BaTi5VZnN6 (R-3m, No. 166), (0001) face by an ML model of the study of adsorption in HSE06+D4 (starting from r²SCAN's structures) -> ΔE_H* (HSE06+D4) -0.55 eV
CuAg (P6/mmm), (0001) surface by ML-RPBE -> DFT-RPBE adsorption energy E_ads of H 0.05 eV
MgMn4S8 (F-43m, No. 216), (331) face by ML-RPBE -> DFT-RPBE adsorption energy E_ads of H -0.10 eV
Hf4ZnN2 (P6_3/mmc, No. 194), (0001) face by ML-RPBE -> RPBE adsorption energy of OH -2.45 eV
BaPt2B2 (I4/mmm, No. 139), (110) face by ML-r²SCAN -> r2SCAN-calculated hydrogen adsorption energy ΔE_H -0.53 eV
PbMo6Te8 (R-3, No. 148), (10-11) face by ML-RPBE -> DFT-RPBE adsorption energy E_ads of H 0.31 eV
Ba3Cd2Ge3 (Cmcm, No. 63), (010) face by ML-BEEF-vdW, on RPBE's structures -> CH3 adsorption energy (BEEF-vdW) 0.72 eV
MnGe7O16 (P2_1/m, No. 11), (20-1) face by an ML model of the study of adsorption in HSE06+D4 (starting from r²SCAN's structures) -> HSE06-D4 adsorption energy of NH3 -1.96 eV
HfY2Rh9 (R-3m, No. 166), (0001) face by ML-BEEF-vdW, on RPBE's structures -> E_ads(O) from BEEF-vdW -0.69 eV
CsFeO2 (I-42d, No. 122), (100) face by ML-RPBE -> DFT-RPBE adsorption energy E_ads of N 1.59 eV
ScHf2N (C2/m, No. 12), (201) face by ML-RPBE -> DFT-RPBE adsorption energy E_ads of H -1.25 eV
Ca3Ag4Si3 (P4/mmm), (114) surface by an ML model of the study of adsorption in HSE06+D4 (starting from r²SCAN's structures) -> ΔE_H* (HSE06+D4) -0.64 eV